# Neural-network predictions (not calculations)

monoclinic Si5Ru2 (space group C2/c), single Ru ↔ Si site swap, charge: 0; ML-r²SCAN; energy to exchange two nearby atoms: 2.94 eV
Nb3Sn(100) [Pm-3n] deposited on Bi2TeO6(010) [Cmce]; ML-r²SCAN+rVV10 with HSE06 band edges (remark: this method failed a lab check); electron barrier: 0.20 eV
monoclinic TiMnSe3 (space group P21/m); ML-HSE06+D3; estimated band gap: 0.57 eV
Si(110) with a Pd overlayer, with Er segregation; ML-r²SCAN with HSE06 band edges (remark: this method failed a lab check; 4f levels left out); electron barrier: 0.51 eV
Al0.46Si0.45Ti0.09OxNy glass (N/(N+O) = 0.36); ML-HSE06 (remark: a learned potential made the glass); estimated gap with tail states: 3.28 eV
ScPd on 4H-SiC(000-1); ML-r²SCAN; interface energy: 1.47 J/m²
Na4OI2(001) [I4/mmm] on top of InGaN2(100) [Pmc21] [wurtzite (11-20)]; ML-r²SCAN+rVV10 (remark: this method failed a lab check); work of separation: 0.53 J/m²
amorphous As71Al29 oxide; ML-HSE06 (remark: a learned potential made the glass); estimated gap with tail states: 4.65 eV
6H-SiC(000-1) with a Cr3Si overlayer; ML-r²SCAN with HSE06 band edges (remark: this method failed a lab check); electron barrier: 1.12 eV
amorphous In40Sn23Ge22Zn15 oxide; ML-r²SCAN+rVV10 (remark: a learned potential made the glass); Young's modulus: 103 GPa
orthorhombic AuNiSc2C(100) (space group Cmmm); ML-r²SCAN; surface energy: 1.67 J/m²
NaH2AsO4·H2O (space group P21/m); ML-r²SCAN+rVV10; hole mass: 13.7 m_e
ZrPdB2 (space group Pnma); ML-r²SCAN; mean linear thermal expansion at 300 K: 7.2 ppm/K
K0.5Na0.5Ta0.5Sb0.5O3/K0.5Na0.5NbO3 on SrTiO3(001); an ML model of a dielectric-dependent hybrid + spin-orbit coupling (remark: this method failed a lab check); hole barrier from the first layer into the second: -0.63 eV
junction between β-Ga1.5Al0.5O3 and β-Ga1.5In0.5O3, pseudomorphic on β-Al1.25Ga0.75O3(001); an ML model of a dielectric-dependent hybrid + spin-orbit coupling (remark: this method failed a lab check); electron barrier from the first layer into the second: -0.90 eV
Sr2LuPt7P3 (space group I-4m2), (114) surface; ML-r²SCAN; surface energy: 1.18 J/m²
monoclinic NiIn2Ba8 (space group C2/m); ML-GGA-PBEsol; bulk modulus: 14.5 GPa
monoclinic MgSiAsP (space group Cc), S dopant on a P site; ML-r²SCAN with HSE06 band edges (remark: further charges may be stable); transition level above valence band (+1/0): 1.62 eV
tetragonal V2YLuO8 (space group I-4m2); ML-HSE06; electronic permittivity: 3.84
hexagonal TcCu3Fe5Gd2Li (space group P63/mmc); ML-r²SCAN; shear modulus: 44.2 GPa
rhombohedral HfCoF6 (space group R-3); ML-r²SCAN+U (remark: without LO-TO splitting); highest zone-center phonon: 649 cm⁻¹
monoclinic ReTiPb2O6(010) (space group C2/m); ML-r²SCAN; surface energy: 0.98 J/m²
TaB2(10-11) [P6/mmm] on top of Be2C(111) [Fm-3m]; ML-r²SCAN+rVV10 (remark: this method failed a lab check); work of separation: 1.27 J/m²
monoclinic Hg3S4(100) (space group P21/c); ML-r²SCAN+rVV10; surface energy: 0.34 J/m²